Mn2CaSb2 in P-3m1
functional: ML-HSE
electronic permittivity: 10

VRbO3 in P-421m
functional: ML-r²SCAN
remark: without LO-TO splitting
top optical phonon: 977 cm⁻¹

WLaSiSe glass (atomic ratio W:La:Si:Se = 24:6:50:20)
functional: ML-r²SCAN with HSE06's shift
remark: a learned potential made the glass; this method failed a lab check
predicted Tauc gap: 2.0 eV

In32Sb16As15N in I-4
functional: ML-HSEsol
energy of formation: -0.2 eV per atom

Sr2Si6O11N2 in Cm
functional: ML-r²SCANh
static permittivity: 8

TiAl16Zn2GePt2 in Ama2
functional: ML-r²SCAN
predicted band gap: 0.0 eV

Ge16.7Zr8Si5.7Ti3O66.7 glass
functional: ML-r²SCAN+rVV10
remark: a learned potential made the glass
density: 3.9 g/cm³

Cr4VTa in F-43m
functional: ML-r²SCAN
predicted band gap: 0.0 eV

CuY2O4 in Cmce
functional: ML-r²SCAN and HSE06
electronic permittivity: 4.4

β-ZrNBr, substitutional vanadium on the Zr site
functional: ML-r²SCAN+rVV10 with HSE06 band edges
remark: further charges may be stable
transition level above valence band (0/-1): 1.7 eV

InP(001) contacted by CuAl2
functional: ML-r²SCAN
interface energy: 0.7 J/m²

CaP in P-62m
functional: ML-r²SCAN
static permittivity: 12

SbS2 in P21, (101) surface, from the bulk band edges
functional: ML-r²SCAN+rVV10
ionization potential: 5.5 eV

InAs(110) contacted by Sb
functional: ML-r²SCAN
interface energy: 0.5 J/m²

amorphous Si0.71Sc0.16Y0.13O1.855
functional: ML-r²SCAN
remark: a learned potential made the glass
predicted gap with tail states: 4.6 eV

HfSe2 monolayer/AuIn2(111)
functional: ML-r²SCAN+rVV10 with HSE06 band edges
remark: this method failed a lab check
electron barrier: 0.2 eV